Estimates, from a fitted model

Table. ML-estimated band gap [eV].
Ga1.83Cu0.17S2.8: 2.6
hexagonal In0.88Ga0.12P (P63mc, hexagonal): 1.5
Ca8Ga10B12O41: 5.4
BiCl6KRb2: 3.3
PtC4N2Br2: 2.9
YCu1.8Ag1.2Se3: 1.0
NaNb3(SO6)2: 3.4
trigonal Nb0.06Ti0.94S2 (P-3m1, trigonal): 0.66